Approximate values from a learned model for known or invented materials

Compound  Symmetry  Case  Method  Result
trigonal C8P4Re16Se8Ti(10-10) surface  P3m1  -  an ML model of the study of adsorption in HSE06+D4 (starting from r2SCAN+rVV10's structures)  adsorption energy of CO by HSE06+D4 -2.15 eV
tetragonal Hg2SnTh(113) surface  P4/mmm  -  ML-RPBE  adsorption energy of S by RPBE -1.94 eV
tetragonal AgO2Ti2(001) surface  I4/mmm  -  ML-RPBE  adsorption energy of H by RPBE 0.01 eV
rhombohedral hafnium pyrovanadate(11-20) surface  R-3  -  ML-RPBE  adsorption energy of C by RPBE 4.29 eV
tetragonal AgHf4Hg(001) surface  P4/mmm  -  ML-RPBE  adsorption energy of N by RPBE -2.92 eV
cubic AlNiPd2(110) surface  Fm-3m  -  an ML model of the study of adsorption in HSE06 (starting from r2SCAN's structures)  adsorption energy of H by HSE06 -0.68 eV
orthorhombic copper dialuminide(111) surface  Cmce  -  ML-RPBE  adsorption energy of COOH by RPBE -0.91 eV
Zn4Pd5Pt10Rh8  I4/mmm  (301) surface  ML-RPBE  adsorption energy of OH by RPBE 0.39 eV
tetragonal Cr3Cu2Mn2(100) surface  I-42m  -  ML-RPBE  adsorption energy of OH by RPBE -1.04 eV
FeCo4B3  I4/mcm  (310) surface  ML-r²SCAN  adsorption energy of CO by r2SCAN -1.92 eV
BTaO4  Cmmm  (010) surface  an ML model of the study of adsorption in HSE06+D4 (starting from r2SCAN's structures)  adsorption energy of H2O by HSE06+D4 -1.05 eV
GeSi5  Pmma  (001) surface  ML-r²SCAN  adsorption energy of H by r2SCAN -0.50 eV
trigonal Ga4Mo2S7Te3(11-20) surface  P3m1  -  ML-r²SCAN  adsorption energy of H by r2SCAN -0.45 eV
monoclinic B5GeHf3(001) surface  Pm  -  an ML model of the study of adsorption in HSE06+D4 (starting from r2SCAN's structures)  adsorption energy of S by HSE06+D4 -1.59 eV
tetragonal Nb2SSi2(201) surface  P4/mbm  -  an ML model of the study of adsorption in HSE06+D4 (starting from r2SCAN's structures)  adsorption energy of O by HSE06+D4 -1.10 eV
NaTiRh3Pb2  Pmmm  (111) surface  ML-RPBE  adsorption energy of OH by RPBE -0.94 eV
Ni6GaSi  P4/mmm  (110) surface  ML-RPBE  adsorption energy of OH by RPBE -0.27 eV
monoclinic calcium diselenite(10-1) surface  C2/c  -  an ML model of the study of adsorption in HSE06 (starting from r2SCAN+rVV10's structures)  adsorption energy of CO by HSE06 -0.20 eV
tetragonal CoFeNi(001) surface  I4mm  -  an ML model of the study of adsorption in HSE06 (starting from r2SCAN's structures)  adsorption energy of Cl by HSE06 -1.60 eV
tetragonal Cu2Ge4HfV(100) surface  P4mm  -  ML-RPBE  adsorption energy of O by RPBE -1.50 eV
rhombohedral Ca5Mg2(01-18) surface  R-3m  -  ML-BEEF-vdW, on RPBE's structures  adsorption energy of OH by BEEF-vdW -2.45 eV
cubic Al3Fe3Ge4(211) surface  Im-3m  -  ML-RPBE  adsorption energy of O by RPBE -1.08 eV
tetragonal C4Hf6N8Na3Nb3(101) surface  I-42m  -  ML-RPBE  adsorption energy of CO by RPBE -1.41 eV
tetragonal S3Zn(111) surface  P-421m  -  an ML model of the study of adsorption in HSE06+D4 (starting from r2SCAN's structures)  adsorption energy of H by HSE06+D4 0.39 eV
monoclinic Ni2O6TaY(100) surface  P21/c  -  ML-RPBE  adsorption energy of OH by RPBE 0.66 eV
orthorhombic CuPd2Pt3(113) surface  Pmmm  -  ML-RPBE  adsorption energy of H by RPBE -0.43 eV
orthorhombic Ge2Ni5Zn3(511) surface  Cmmm  -  ML-r²SCAN  adsorption energy of H by r2SCAN -0.64 eV
orthorhombic B8Hg2Sc5(001) surface  Immm  -  ML-r²SCAN  adsorption energy of H by r2SCAN -0.22 eV
tetragonal AgAu11Cu10Pd2(001) surface  P-4m2  -  an ML model of the study of adsorption in HSE06+D4 (starting from r2SCAN+rVV10's structures)  adsorption energy of S by HSE06+D4 -0.35 eV
cubic CrMo2Ta(311) surface  F-43m  -  ML-r²SCAN  adsorption energy of H by r2SCAN -0.95 eV
SrBa3SnSi  R-3m  (10-14) surface  an ML model of the study of adsorption in HSE06+D4 (starting from r2SCAN's structures)  adsorption energy of S by HSE06+D4 -2.75 eV
hexagonal AgCLi2(10-10) surface  P63/mmc  -  ML-RPBE  adsorption energy of N by RPBE 1.14 eV